trigonal AlGeO₃ [P3̄1m], Cu substituting for O (CuO); ML-r²SCAN with HSE06 band edges (remark: further charges may be stable); E(-/0) - E_VBM: 3.63 eV
monoclinic ordered Ba₂Mg₀.₅Zn₀.₅WO₆ [Pm]; ML-r²SCAN+rVV10; predicted band gap: 3.17 eV
LiAgH2 [I-42d]; ML-r2SCAN; hole effective mass mh*: 0.62 m_e
trigonal K₄Sr₄Se₃SF₄ [P3m1]; ML-HSE06; predicted band gap: 3.49 eV
orthorhombic CaTi₁₀In₁₀Pd₃Pt [Immm]; ML-r2SCAN; E_f: -0.45 eV per atom
hexagonal ordered Sr₀.₆Ca₀.₄O [P6₃/mmc]; ML-PBE0 (remark: without LO-TO splitting); ω_max(Γ): 539 1/cm
amorphous SiO₂/HfO₂ interface modified by an oxide layer of 50 at.% Sm and 50 at.% Na on a cation basis; ML-r2SCAN (remark: a learned potential made the glass; this method failed a lab check; the HfO2 is largely crystalline); gate threshold voltage shift: -1.117 V
monoclinic In₈Si₈Te₂₁O₃ [P2₁/c]; ML-HSE06 with spin-orbit coupling where it matters, averaged at 300 K, over all directions; avg. mh* at the HSE06 level: 1.05 m_e
monoclinic ZrTe₃ (001)/cubic CdS (110) interface; ML-r²SCAN+rVV10 with HSE06 band edges (remark: this method failed a lab check); ΦBn: 0.84 eV
monoclinic Sc₃NdTe [Cm]; ML-PBEsol; E_f: -0.52 eV per atom
trigonal CaLa₂P₃ [P3̄m1]; ML-PBEsol; predicted band gap: 0.00 eV
P63/mmc Mo2GaC(10-12) on R-3 CaSnO3(0001); ML-r²SCAN+rVV10 with HSE06 band edges (remark: this method failed a lab check); ΦBn: 0.29 eV
InVCrZn [F-43m]; ML-r²SCAN, quasi-harmonic to first order; direction-averaged linear expansion coefficient αL(300 K) computed with the r2SCAN functional: 15.7 ×10⁻⁶ K⁻¹
tetragonal SrRh₄B₄(110) slab [P4₂/n]; an ML model of the study of adsorption in HSE06+D4 (starting from r²SCAN's structures); adsorption energy of hydrogen from HSE06 with the D4 dispersion correction: -0.69 eV
monoclinic Y₂Se₃ [C2/m], antisite Se on the Y sublattice (SeY); ML-DD-RSH-CAM (remark: further charges may be stable); E(0/+) - E_VBM: 0.90 eV
tetragonal Ba₃TiS₅ (001)/orthorhombic AlGaN₂ (100) [wurtzite (11-20)] interface; ML-r²SCAN+rVV10 (remark: this method failed a lab check); W_sep: 1.03 J m⁻²